Rough figures, taken from calculations and perturbed at random

With approximate HSE06 hybrid DFT, we obtain for the Zr_Hf-O_i complex in ferroelectric orthorhombic hafnium dioxide a binding energy for Fermi energy at the conduction band edge (> 0 is attractive) of -0.5 eV.